At the ML-r2SCAN level, AcGaO3 (No. 194) shows a static dielectric constant of 26.7.

According to ML-HSE06, Y2MoO6 (No. 160) has a predicted band gap E_g of 4.01 eV.

At the ML model of a learned potential level, amorphous Si24Ga27Sb49 shows a ρ_mass of 5.01 g/cc.

According to ML-r2SCAN, CsCdP (Cmcm) has an ε_∞ of 6.12.

According to ML-r2SCAN+rVV10 with HSE06 band edges, an Ir(111) contact to 1L-ZrS3 (remark: this method failed a lab check) has a Schottky barrier to the conduction band of 0.26 eV.

At the ML-r2SCAN level, a largely disordered Zr/a-ZrO2 stack, interfacial oxygen 2 nm⁻² (remark: a learned potential made the glass; this method failed a lab check) shows an effective work function of 3.52 eV.

At the ML-r2SCAN+rVV10 with HSE06 band edges level, the SnTe(110)/GeS(100) heterojunction shows a valence band step from GeS to SnTe of 0.77 eV.

According to ML-HSE06, Zn2BC3O5N3 (R3) has an ε_∞ of 2.60.